A fitted model's guesses for known or invented materials (not simulated directly)

When Y2AgRhAu2 (R-3m) is calculated with ML-r2SCAN, the interband ε2 at 2 eV is 20. When Li13P4N10I3 (Fm-3m) is calculated with ML-r²SCAN + spin-orbit coupling, the spin-splitting coefficient αVB is 0.000 eV Å. We ran ML-r²SCAN+rVV10 on C13H9SbN2O6 (P-1) and found that its predicted smallest direct gap is 2.1 eV. We ran ML-r2SCAN on TiV2FeCoGeP3 (P4mm) and found that its tensile modulus is 270 GPa. When VIn17Ga18P36 (Pm) is calculated with ML-PBEsol, the energy gain of the FM state over the most stable alternative spin configuration is -2 meV per magnetic atom. We ran ML-r²SCAN+U on CoV2O6 (cobalt(II) metavanadate) (C2/m) and found that its highest LO phonon frequency at Γ is 983 cm⁻¹. We ran ML-r2SCAN on MgGa2ZrO6 (R3) and found that its longitudinal d_max is 5 pC/N. We ran ML-r²SCAN+U on Ti6Fe9O20 (P31) (at 300 K) and found that its lattice thermal conductivity (kL) is 4 W/(m·K). We ran ML-r2SCAN on CaZn2GaMg (I-4m2) and found that its average interband ε₂ between 800 and 2500 nm is 22. We ran ML-r²SCAN+rVV10 with HSE06 band edges on Pnma Cr3C2(001) on F-43m CdSe(110) (remark: this method failed a lab check) and found that its EF − Ev at the interface is 1.8 eV. We ran ML-r²SCAN shifted to the HSE06 gap on BaVHCrO6 (P21/c) and found that its static refractive index n(0) is 2.0. We ran ML-r²SCANh on RaZrS3 (Pnma) and found that its predicted E_gap with SO coupling is 1.7 eV.